A fitted model's guesses for known or invented materials (not simulated directly):

ML-HSE06 predicts that N on O's site in Na3SbO3 (space group I-43m) (remark: further charges may be stable) has a transition level ε(0/-) measured from the VBM of 2.02 eV.
ML-r2SCAN gives La3PTe (space group P2_1/m, #11) a bare plasma frequency ωpl of 1.71 eV.